Predictions of a model fitted to DFT for real and hypothetical materials.

| crystal | space group | case | method | remark | result |
|---|---|---|---|---|---|
| lanthanum niobate (010) with a Ti2AlC(0001) overlayer | - | - | ML-r2SCAN+rVV10 | this method failed a lab check | work of interfacial separation 2.47 J m⁻² |
| a-(HfO2)0.366(ZrO2)0.327(Al2O3)0.163(La2O3)0.144 | - | - | ML-r2SCAN meta-GGA | a learned potential made the glass | dielectric constant κ (static) 19.3 |
| lead titanate/KTa0.5Nb0.5O3, pseudomorphic on PrScO3(001) | - | - | an ML model of a dielectric-dependent hybrid with spin–orbit coupling | this method failed a lab check | ΔE_c (KTa0.5Nb0.5O3 relative to PbTiO3) -0.12 eV |
| Ca2O6TcTi(0 1 1) slab | P2_1/c, No. 14 | - | ML-r2SCAN meta-GGA | - | surface energy σ 1.50 J m⁻² |
| Ag3S8Ta2Tl3 | C2, No. 5 | neutral vacancy on the S sublattice, S-rich conditions | ML-r2SCAN meta-GGA | - | energy of formation 2.51 eV |
| SrCr on amorphous ZrO2 | - | - | ML-r2SCAN meta-GGA | a learned potential made the glass; this method failed a lab check | effective workfunction Φ_eff 3.56 eV |
| amorphous Co92Hf4B4 | - | - | ML-r2SCAN meta-GGA | a learned potential made the glass | ρ 9.26 g/cm3 |
| At4Bi6Li3O16Rb3 | P-1, No. 2 | - | ML-HSE06 hybrid DFT | - | predicted energy band gap 2.15 eV |
| double-layer MnPS3 | - | - | ML-r2SCAN+rVV10 | this method failed a lab check | interlayer separation energy 0.247 J m⁻² |
| C18H46Cl2N2O2Si2 | P-1, No. 2 | - | ML-r2SCAN+rVV10 | - | shear modulus G 4.91 GPa |
| Al3Co4Ge5Mn6Si2 | P4/mmm, No. 123 | - | ML-r2SCAN meta-GGA | - | plasma frequency ω_p 2.97 eV |
| film of copper(111) on lead fluoride (110) | - | - | ML-r2SCAN+rVV10 | this method failed a lab check | work of separation (WoS) 0.53 J m⁻² |
| Cs2CuSe4V | Fddd, No. 70 | neutral vacancy on the Cu sublattice, Cu-rich conditions | ML-r2SCAN+rVV10 | - | energy of formation 1.50 eV |
| CuRhO2(01-12) with a radium(110) overlayer | - | - | ML-r2SCAN+rVV10 | this method failed a lab check | work of interfacial separation 2.03 J m⁻² |
| film of niobium(110) on Ca-terminated calcium titanate (010) | - | - | ML-r2SCAN+rVV10 with HSE06 band edges | - | n-type Schottky barrier 0.20 eV |
| MnSb7Pd4Pb2 | P3m1 | (0001) surface | ML-r2SCAN+rVV10 | - | surface energy σ 0.60 J m⁻² |
| BiCu2Dy2Sn | Cm, No. 8 | interchange of one Sn atom and one Dy atom, charge: 0 | ML-r2SCAN meta-GGA | - | energy required to interchange two atoms on nearby lattice sites 3.60 eV |
| CH4N3Rb | Pnma, No. 62 | T = 300 K | ML-r2SCAN meta-GGA | - | κ_L (isotopically pure) 1.39 W/(m K) |
| LaOS(201) with a gallium phosphide (110) overlayer | - | - | ML-r2SCAN+rVV10 | this method failed a lab check | work of interfacial separation 0.85 J m⁻² |
| Fm-3m TiN(100) on P63/mmc CaIn2P2(0001), fit 2 | - | - | ML-r2SCAN+rVV10 with HSE06 band edges | this method failed a lab check | n-type Schottky barrier 1.16 eV |
| Cr4Mn2O15 | I4/mmm, No. 139 | - | ML-r2SCAN meta-GGA | - | formation energy from the elements -1.71 eV/atom |
| a-SiO2/a-HfO2 heterostructure with a ternary oxide interlayer of 75 cation% Y and 25 cation% Al | - | - | ML-r2SCAN meta-GGA | a learned potential made the glass; this method failed a lab check; the HfO2 is largely crystalline | ΔV_T -0.288 V |
| FeO3Sr(1 0 -1) slab | P2_1/c, No. 14 | - | ML-r2SCAN meta-GGA | - | vacuum work function 5.41 eV |
| Ca5Ag3/O-terminated diamond(100) contact | - | - | ML-r2SCAN meta-GGA | - | interfacial energy σ -4.75 J m⁻² |